Estimated by a model fitted to DFT

RuO2(100) grown on AlB2-type YSi2(10-10) / ML-r²SCAN+rVV10 / work of interfacial separation 3.93 J m⁻²
SnF3(100) grown on LiAlGe(110) / ML-r²SCAN+rVV10 / work of interfacial separation 1.39 J m⁻²
NaTaO3(001)–Tl(0001) interface / ML-r²SCAN+rVV10 (remark: this method failed a lab check: a work of adhesion's change between two substrates) / work of separation (WoS) 0.44 J m⁻²
TiIr3(110) grown on Ca3GeO(121) / ML-r²SCAN+rVV10 (remark: this method failed a lab check: work of separation) / work of interfacial separation 2.63 J m⁻²
ZrS(001) grown on Sb2S3(101) / ML-r²SCAN+rVV10 (remark: this method failed a lab check: work of separation) / work of interfacial separation 0.55 J m⁻²
RhTe(10-11) grown on SrO2(001) / ML-r²SCAN+rVV10 (remark: this method failed a lab check: work of separation) / work of interfacial separation 0.5 J m⁻²
P6/mmm YCu5(10-10) on I4/mcm Co2B(110) / ML-r²SCAN+rVV10 / work of interfacial separation 3.73 J m⁻²
TiSb2(110) grown on Si2N2O(100) / ML-r²SCAN+rVV10 (remark: this method failed a lab check: work of separation) / work of interfacial separation 2.61 J m⁻²
Pm-3m LaPd3(100) on P63/mmc YCuO2(11-22) / ML-r²SCAN+rVV10 (remark: this method failed a lab check: work of separation) / work of interfacial separation 1.66 J m⁻²
P-3m1 Ti2O(10-10) on Cmcm TaB(010) / ML-r²SCAN+rVV10 / work of interfacial separation 5.32 J m⁻²
Cr3C2(001) grown on Sc2C(01-11) / ML-r²SCAN+rVV10 / work of interfacial separation 3.44 J m⁻²
Ag2ZnSiS4(010) grown on YI3(0001) / ML-r²SCAN+rVV10 / work of interfacial separation 0.25 J m⁻²
PbBr2(001) grown on OsAs2(010) / ML-r²SCAN+rVV10 / work of interfacial separation 0.59 J m⁻²
ScPt3(100) grown on bcc W(100) / ML-r²SCAN+rVV10 / work of interfacial separation 5.18 J m⁻²
Pm-3m MgPd(110) on Pnma CsPbBr3(010) / ML-r²SCAN+rVV10 (remark: this method failed a lab check: work of separation) / work of interfacial separation 0.82 J m⁻²
MoP(0001) grown on RuO2(101) / ML-r²SCAN+rVV10 / work of interfacial separation 4.45 J m⁻²
Pm-3n Cr3Si(100) on F-43m ScNiSb(100) / ML-r²SCAN+rVV10 (remark: this method failed a lab check: work of separation) / work of interfacial separation 3.26 J m⁻²
PdTe(10-10) grown on Ti3Al(20-21) / ML-r²SCAN+rVV10 / work of interfacial separation 2.77 J m⁻²
HfSi(210) grown on trigonal GeO2(10-11) / ML-r²SCAN+rVV10 (remark: this method failed a lab check: work of separation) / work of interfacial separation 1.83 J m⁻²
Fm-3m AgBr(110) on P-43m Cu3NbSe4(110) / ML-r²SCAN+rVV10 / work of interfacial separation 0.83 J m⁻²
TiGe2(001) grown on rhombohedral Ga2O3(0001) / ML-r²SCAN+rVV10 (remark: this method failed a lab check: work of separation) / work of interfacial separation 1.55 J m⁻²
Pm-3m K3AuO(110) on I41/a SrMoO4(001) / ML-r²SCAN+rVV10 / work of interfacial separation 0.35 J m⁻²
R-3 CaSnO3(10-14) on Pnma NdRhO3(100) / ML-r²SCAN+rVV10 / work of interfacial separation 2.34 J m⁻²
Pd3Sn(111) grown on YZn(111) / ML-r²SCAN+rVV10 / work of interfacial separation 2.86 J m⁻²
ZrSe3(001) grown on AlN(11-20) / ML-r²SCAN+rVV10 / work of interfacial separation 0.43 J m⁻²
P-3m1 SiTe2(0001) on I41/amd Sn(110) / ML-r²SCAN+rVV10 / work of interfacial separation 0.48 J m⁻²
ZrTe2(0001) grown on LaOF(101) / ML-r²SCAN+rVV10 (remark: this method failed a lab check: work of separation) / work of interfacial separation 0.41 J m⁻²
Y2C(0001) grown on Sc3InN(100) / ML-r²SCAN+rVV10 / work of interfacial separation 2.04 J m⁻²
SrMg(100) grown on Ba3In2O6(001) / ML-r²SCAN+rVV10 (remark: this method failed a lab check: work of separation) / work of interfacial separation 1.58 J m⁻²
LiGa(111) grown on HfRu(110) / ML-r²SCAN+rVV10 / work of interfacial separation 2.2 J m⁻²
Be(0001) on SrMoO4(001) (scheelite structure) / ML-r²SCAN+rVV10 (remark: this method failed a lab check: a work of adhesion's change between two substrates) / work of separation (WoS) 0.46 J m⁻²
RbI(100) grown on SrF2(111) / ML-r²SCAN+rVV10 / work of interfacial separation 0.2 J m⁻²